(11-22)-oriented Y3Sc3Cu14Ge8 surface (No. 187) by ML-BEEF-vdW, on RPBE's structures → adsorption energy ΔE_H calculated with the BEEF-vdW functional -0.67 eV
zinc tin arsenide (No. 122), zinc vacancy diffusion, ion charge: 2, path: the easiest by ML-r2SCAN on a learned potential's paths → migration energy ΔEm 1.78 eV
TaNb2Cu9S6F6 (No. 35) by ML-DFT (r2SCAN) → G 24.7 GPa
MgAu6W (No. 139) by ML-DFT (r2SCAN) → plasma energy ħω_p 4.96 eV
Li2Ca3Si2 (No. 160) by ML-r2SCANh → static dielectric constant κ 21.4
amorphous Hf77Ta23 oxide by ML-r2SCAN with HSE06's shift (remark: a learned potential made the glass; this method failed a lab check) → estimated Tauc-plot optical bandgap 4.98 eV
(010)-oriented Li5TaO5 surface (No. 12) by ML-DFT (r2SCAN) → ionization energy 5.69 eV
Ir(111)/single-layer ZrNCl junction by ML-r2SCAN+rVV10 → work of separation without relaxation 0.38 J/m²
Ga (Fm-3m), dilute Ag solute by ML-DFT (r2SCAN) → dissolution energy from the elemental solute 0.28 eV
(311)-oriented LiTiGa2 surface (No. 123) by ML-DFT (r2SCAN) → work function Φ 3.81 eV
Ba2CaNi3O6 (No. 69), neutral point defect V_{O}, O-rich regime by ML-DFT (r2SCAN) → defect formation enthalpy ΔHf 3.86 eV
amorphous 40.6Ta2O5-43.8HfO2-15.6La2O3 (mol%) by ML-r2SCAN+rVV10 (remark: a learned potential made the glass) → Young's modulus E 101 GPa
largely disordered Al3Ir on an amorphous Al2O3 substrate by ML-DFT (r2SCAN) (remark: a learned potential made the glass) → ideal work of separation with unrelaxed surfaces 2.31 J/m²
Ag2ZnSiTe4 (No. 82), evaluated at temperature T = 300 K by ML-r2SCAN+rVV10 → monoisotopic lattice thermal conductivity 1.07 W/mK
bilayer Hf2PTe2 by ML-r2SCAN+rVV10 (remark: this method failed a lab check) → separation energy per unit area 0.355 J/m²
In0.8125Ga0.1875P–In0.75Al0.25As0.75P0.25 heterointerface, pseudomorphic on InP(110) by ML-HSE06 + spin-orbit coupling (remark: this method failed a lab check) → electron barrier from In0.8125Ga0.1875P into In0.75Al0.25As0.75P0.25 0.06 eV
Al2TeSe2 (No. 109) by ML-r2SCAN+rVV10 → Tr(κL)/3 of the isotopically pure material at room temperature (BTE, r2SCAN functional) 3.9 W/mK
In0.1875Ga0.8125P/Al0.375Ga0.625As on In0.5625Ga0.4375P(001) by ML-HSE06 + spin-orbit coupling (remark: this method failed a lab check) → hole barrier from In0.1875Ga0.8125P into Al0.375Ga0.625As -0.13 eV
(112)-oriented VGa2Al surface (No. 119) by ML-RPBE → DFT-RPBE adsorption energy E_ads of H -0.25 eV
(001)-oriented TiTa6Re5 surface (No. 123) by ML-DFT (r2SCAN) → work function Φ 3.69 eV
(0001)-oriented In3Te7 surface (No. 147) by ML-RPBE → DFT-RPBE adsorption energy E_ads of O 1.69 eV
amorphous Al52Si48 oxynitride with 39% N by an ML model of a learned potential → ρ_mass 2.83 g/cm3
KLiMgTe2 (No. 119), point defect K_{Mg} by ML-hybrid DFT (HSE06) (remark: further charges may be stable) → (-1/0) charge transition level above the VBM 0.48 eV
Gd2Zr2Al3Cu4Si6 (No. 225) by ML-DFT (r2SCAN) → G 73 GPa
In0.3125Al0.6875N–Al0.5625Ga0.4375N heterointerface, pseudomorphic on GaN(0001) by ML-HSE06 + spin-orbit coupling (remark: this method failed a lab check) → hole barrier from In0.3125Al0.6875N into Al0.5625Ga0.4375N 0.34 eV
Ir(001)–TaB(111) interface by ML-r2SCAN+rVV10 (remark: this method failed a lab check) → interface separation energy 5.79 J/m²
Sr5CrFe8Hg2 (No. 160) by ML-DFT (r2SCAN) → plasma energy ħω_p 2.14 eV
K2Cu2Te5 (No. 63) by ML-r2SCAN+rVV10, quasi-harmonic to first order → r2SCAN-calculated average linear thermal expansivity at room temperature 25.0 10⁻⁶/K
NbC on a c-BN(001) substrate by ML-DFT (r2SCAN) → areal energy density of the interface 3.99 J/m²
YSF(0001)/trigonal SiO2(10-10) by ML-r2SCAN+rVV10 (remark: this method failed a lab check) → work of separation per unit area 2.24 J/m²
Cs2CuTe4 (No. 12), neutral point defect V_{Te}, Te-rich regime by ML-r2SCAN+rVV10 → defect formation enthalpy ΔHf 0.46 eV
Ta2Se on AlSb(110) by ML-DFT (r2SCAN) → areal energy density of the interface 0.32 J/m²